Estimates for ideal, clean interfaces

* CuAu(001) deposited on IrSi(011): ML-predicted r2SCAN+rVV10 W<sub>sep</sub> 3.32 J m⁻²
* Pnma CaSnO3(010) on R-3m NaHoS2(10-14): ML-predicted r2SCAN+rVV10 W<sub>sep</sub> 1.72 J m⁻²
* Ag(110) deposited on Rh(110): ML-predicted r2SCAN+rVV10 W<sub>sep</sub> 2.93 J m⁻²
* I4/m Ti5Se4(110) on I41/amd ThCl4(101): ML-predicted r2SCAN+rVV10 (remark: this method failed a lab check: work of separation) W<sub>sep</sub> 0.64 J m⁻²
* Pm-3m SmRh(100) on P6422 TaSi2(0001): ML-predicted r2SCAN+rVV10 W<sub>sep</sub> 4.36 J m⁻²
* V<sub>3</sub>Si(110) deposited on hexagonal YSi<sub>2</sub>(10-10): ML-predicted r2SCAN+rVV10 W<sub>sep</sub> 4.85 J m⁻²
* Ta<sub>2</sub>C(01-11) deposited on PdHg(110): ML-predicted r2SCAN+rVV10 W<sub>sep</sub> 2.52 J m⁻²
* Nb(110) on NaTaO3(010) (orthorhombic perovskite structure): ML-predicted r2SCAN+rVV10 (remark: this method failed a lab check: a work of adhesion's change between two substrates) W<sub>sep</sub> 1.07 J m⁻²
* P4/mmm CoPt(100) on Cmcm La3TaO7(001): ML-predicted r2SCAN+rVV10 (remark: this method failed a lab check: work of separation) W<sub>sep</sub> 2.35 J m⁻²
* P-3m1 HfTe2(0001) on Pm-3m PrB6(111): ML-predicted r2SCAN+rVV10 W<sub>sep</sub> 0.47 J m⁻²
* Pd<sub>3</sub>Sn(111) deposited on TiGe<sub>2</sub>(010): ML-predicted r2SCAN+rVV10 W<sub>sep</sub> 2.74 J m⁻²
* Li(110) on B-ended ScB2(11−21) (aluminium diboride structure): ML-predicted r2SCAN+rVV10 (remark: this method has passed no lab check, and failed one on pairs that react) W<sub>sep</sub> 2.68 J m⁻²
* TiAlN<sub>2</sub>(001) [rock salt (100)] deposited on GaGeTe(0001): ML-predicted r2SCAN+rVV10 (remark: this method failed a lab check: work of separation) W<sub>sep</sub> 0.77 J m⁻²
* Si-ended La<sub>2</sub>SiO<sub>5</sub>(010)–Be(0001) interface: ML-predicted r2SCAN+rVV10 (remark: this method failed a lab check: a work of adhesion's change between two substrates) W<sub>sep</sub> 0.77 J m⁻²
* I4/mmm VNi3(001) on Pm-3m TmAu(111): ML-predicted r2SCAN+rVV10 W<sub>sep</sub> 3.34 J m⁻²
* GaPO<sub>4</sub>(0001) deposited on Cs<sub>2</sub>O(0001): ML-predicted r2SCAN+rVV10 W<sub>sep</sub> 1.11 J m⁻²
* Ti(10-10) deposited on Co<sub>2</sub>B(211): ML-predicted r2SCAN+rVV10 W<sub>sep</sub> 5.3 J m⁻²
* CaO<sub>2</sub>(001) deposited on Ba<sub>3</sub>SiO<sub>5</sub>(001): ML-predicted r2SCAN+rVV10 W<sub>sep</sub> 0.69 J m⁻²
* CoSi<sub>2</sub>(110) deposited on DyCl<sub>3</sub>(021): ML-predicted r2SCAN+rVV10 (remark: this method failed a lab check: work of separation) W<sub>sep</sub> 0.45 J m⁻²
* LaH<sub>2</sub>(111) deposited on AcH<sub>2</sub>(111): ML-predicted r2SCAN+rVV10 W<sub>sep</sub> 1.57 J m⁻²
* F-43m AlP(110) on Pnma CaSnO3(001): ML-predicted r2SCAN+rVV10 W<sub>sep</sub> 2.18 J m⁻²
* Nb(110) deposited on MgPSe<sub>3</sub>(0001): ML-predicted r2SCAN+rVV10 (remark: this method failed a lab check: work of separation) W<sub>sep</sub> 3.04 J m⁻²
* AlF<sub>3</sub>(10-14) deposited on TlF(001): ML-predicted r2SCAN+rVV10 W<sub>sep</sub> 0.38 J m⁻²
* LiBr(110) deposited on SrTa<sub>2</sub>O<sub>6</sub>(100): ML-predicted r2SCAN+rVV10 W<sub>sep</sub> 1.05 J m⁻²